Estimated by a model fitted to DFT

2H-MoS2 (P6_3/mmc, #194), F_S-Li_i complex
functional: estimated DFT-HSE06
binding energy for Fermi level in the middle of the gap (energy released on pairing): 0.07 eV

θ-Al2O3 (C2/m, #12), Fe_Al-S_O complex
functional: ML-DFT-HSE06
binding energy for (Fe_Al-S_O)^2+ formed from Fe_Al^0 + S_O^2+ (energy released on pairing): 0.79 eV

polar orthorhombic HfO2 (Pca2_1, #29), Sr_Hf-Te_O complex
functional: estimated DFT-HSE06
binding energy for (Sr_Hf-Te_O)^2+ formed from Sr_Hf^2- + Te_O^4+ (energy released on pairing): 2.52 eV

hexagonal GaN, Y_Ga-V_Ga complex
functional: ML-estimated DFT-HSE06
binding energy for (Y_Ga-V_Ga)^2- formed from Y_Ga^0 + V_Ga^2- (energy released on pairing): 0.55 eV

wurtzite AlN (P6_3mc, #186), Si_N-N_i complex
functional: surrogate DFT-HSE06
binding energy for (Si_N-N_i)^4+ formed from Si_N^3+ + N_i^+ (energy released on pairing): 3.4 eV

CuAu-type In0.5Ga0.5As, K_In-Li_i complex, an ordered alloy
functional: ML-DFT-HSE06
binding energy for (K_In-Li_i)^- formed from K_In^2- + Li_i^+ (energy released on pairing): 0.76 eV

sinoite (Si2N2O), C_N-Te_N complex
functional: ML-DFT-HSE06
binding energy for (C_N-Te_N)^2+ formed from C_N^0 + Te_N^2+ (energy released on pairing): 0.91 eV

low quartz (SiO2), F_O-K_i complex
functional: ML-DFT-HSE06
binding energy for neutral defects (energy released on pairing): 4.34 eV

A-type La2O3, Be_La-Mn_i complex
functional: surrogate DFT-HSE06
binding energy for neutral defects (energy released on pairing): 3.81 eV

zinc-blende GaAs (F-43m, #216), B_Ga-C_Ga complex
functional: ML-estimated DFT-HSE06
binding energy for (B_Ga-C_Ga)^- formed from B_Ga^0 + C_Ga^- (energy released on pairing): 0.03 eV

C (Fd-3m, #227), Ge_C-La_C complex
functional: estimated DFT-HSE06
binding energy for neutral defects (energy released on pairing): 0.08 eV

zinc-blende GaSb, Mg atom occupying a Ga lattice site adjacent to vanadium in an interstitial position
functional: ML-predicted DFT-HSE06
binding energy for (Mg_Ga-vanadium_i)^0 formed from Mg_Ga^- + vanadium_i^+ (energy released on pairing): 0.45 eV

ZnTe (F-43m, #216), Mo_Zn-C_i complex
functional: ML-estimated DFT-HSE06
binding energy for (Mo_Zn-C_i)^- formed from Mo_Zn^0 + C_i^- (energy released on pairing): 0.76 eV

bixbyite Sc2O3, Fe_Sc-Ga_Sc complex
functional: surrogate DFT-HSE06
binding energy for (Fe_Sc-Ga_Sc)^2+ formed from Fe_Sc^2+ + Ga_Sc^0 (energy released on pairing): 0.21 eV

rutile SnO2 (P42/mnm), Si on O's site next to interstitial K
functional: surrogate DFT-HSE06
binding energy for (Si_O-K_i)^5+ formed from Si_O^4+ + K_i^+ (energy released on pairing): -1.05 eV

beta-Si3N4, As_N-Hf_Si complex
functional: ML-DFT-HSE06
binding energy for (As_N-Hf_Si)^3+ formed from As_N^2+ + Hf_Si^0 + h⁺ (energy released on pairing): 1.3 eV

zinc-blende InP (F-43m), B on In's site next to O on P's site
functional: surrogate DFT-HSE06
binding energy for (B_In-O_P)^0 formed from B_In^0 + O_P^0 (energy released on pairing): 0.36 eV

bixbyite In2O3 (Ia-3), W on In's site next to a vacancy of O
functional: estimated DFT-HSE06
binding energy for Fermi level at the host's own trapped hole's level (energy released on pairing): -1.79 eV

β-Ga2O3, S_O-N_i complex
functional: ML-DFT-HSE06
binding energy for (S_O-N_i)^+ formed from S_O^0 + N_i^+ (energy released on pairing): 0.23 eV

diamond cubic Si, Pd_Si-Sb_Si complex
functional: estimated DFT-HSE06
binding energy for (Pd_Si-Sb_Si)^0 formed from Pd_Si^- + Sb_Si^+ (energy released on pairing): 0.56 eV

monoclinic ZrO2 (P21/c), Cl on O's site next to Si on O's site
functional: estimated DFT-HSE06
binding energy for (Cl_O-Si_O)^2- formed from Cl_O^0 + Si_O^2- (energy released on pairing): 0.55 eV

rhombohedral LaAlO3 (R-3c), Br on O's site next to Si on Al's site
functional: ML-DFT-HSE06
binding energy for (Br_O-Si_Al)^4+ formed from Br_O^3+ + Si_Al^+ (energy released on pairing): -0.42 eV

ceria (CeO2) (Fm-3m), Be on Ce's site next to interstitial Be
functional: ML-predicted DFT-HSE06
binding energy for (Be_Ce-Be_i)^2+ formed from Be_Ce^0 + Be_i^2+ (energy released on pairing): 1.29 eV

zinc-blende ZnS (F-43m), Nb on Zn's site next to O on S's site
functional: surrogate DFT-HSE06
binding energy for Fermi level at the valence band maximum (energy released on pairing): 0.23 eV

HfSiO4 (I41/amd), O on Hf's site next to Si on Hf's site
functional: estimated DFT-HSE06
binding energy for (O_Hf-Si_Hf)^- formed from O_Hf^- + Si_Hf^0 (energy released on pairing): 1.06 eV

cubic Y2O3 (Ia-3), Ca on Y's site next to Mg on Y's site
functional: ML-estimated DFT-HSE06
binding energy for (Ca_Y-Mg_Y)^- formed from Ca_Y^- + Mg_Y^0 (energy released on pairing): 0.23 eV

2H-WS2 (P63/mmc), As on W's site next to Ga on W's site
functional: estimated DFT-HSE06
binding energy for (As_W-Ga_W)^2- formed from As_W^- + Ga_W^- (energy released on pairing): -0.26 eV

zinc-blende Si0.5Ge0.5, Mn_i-N_i complex, an ordered alloy
functional: ML-predicted DFT-HSE06
binding energy for Fermi level in the middle of the gap (energy released on pairing): 1.54 eV

4H-SiC, Zn_C-Fe_i complex
functional: ML-DFT-HSE06
binding energy for (Zn_C-Fe_i)^- formed from Zn_C^2- + Fe_i^+ (energy released on pairing): 1.67 eV

bromellite (BeO), B_Be-W_Be complex
functional: estimated DFT-HSE06
binding energy for (B_Be-W_Be)^2+ formed from B_Be^+ + W_Be^+ (energy released on pairing): -0.33 eV

diamond-cubic Ge, F_Ge-O_i complex
functional: ML-predicted DFT-HSE06
binding energy for (F_Ge-O_i)^2+ formed from F_Ge^2+ + O_i^0 (energy released on pairing): 0.97 eV

InGaZnO4 (P2/m, #10), Li_Ga-S_O complex, an ordered alloy
functional: ML-estimated DFT-HSE06
binding energy for (Li_Ga-S_O)^4+ formed from Li_Ga^0 + S_O^4+ (energy released on pairing): 4.82 eV